Estimated by a model fitted to DFT

| Compound | Theory | Remark | Ideal work of separation [J m-2] |
|---|---|---|---|
| Pm-3m SrHg(100)/I4/mmm Gd2BiO2(101) | estimated r2SCAN+rVV10 | - | 1.6 |
| Im-3m V(110)/F-43m BeTe(110) | estimated r2SCAN+rVV10 | this method failed a lab check: work of separation | 1.9 |
| Fd-3m MgAl2O4(100)/P-43m Cu3NbSe4(100) | estimated r2SCAN+rVV10 | - | 0.9 |
| Pnma LaYO3(100)/F-43m TiCoSb(110) | estimated r2SCAN+rVV10 | - | 2.1 |
| P-6m2 TaN(10-10)/Immm RbO(001) | estimated r2SCAN+rVV10 | this method failed a lab check: work of separation | 0.6 |
| R-3m PtCoO2(0001)/R-3m PdCoO2(01-15) | estimated r2SCAN+rVV10 | - | 3.6 |
| Fm-3m Al(110) on P63/mmc AlTi4N3(0001) | estimated r2SCAN+rVV10 | - | 3.9 |
| Cu(111) bonded to LiCl(001) | estimated r2SCAN+rVV10 | this method failed a lab check: a work of adhesion's change between two substrates | 0.4 |